BeTi3C5 (#155) / ML-PBEsol / phonon-limited resistivity at 300 K 20 μΩ cm
V4ZnO11(001) (#2), from the bulk band edges / ML-r2SCAN / ionization energy 8.1 eV
IrNi33FeY2 (#15) / ML-r2SCAN / estimated band gap 0.0 eV
LaIn2 (#129) / ML-r2SCAN / formation energy -0.6 eV per atom
Zn2SnO4(010) [spinel (110)]/SiGe(110) junction / ML-r²SCAN+rVV10 with HSE06 band edges / valence offset (film less substrate) -2.6 eV
In0.5625Al0.3125Ga0.125As/Al0.3125Ga0.6875P0.125Sb0.875 on InP(001) / ML-HSE06 with spin–orbit coupling (remark: this method failed a lab check) / hole barrier from the first layer into the second -0.8 eV
amorphous Ge18Sb8Te55Se19 / an ML model of a learned potential / density 5.2 g/cm³
YAg/Si(111), with segregated Sn / ML-r2SCAN / interface energy -0.3 J/m²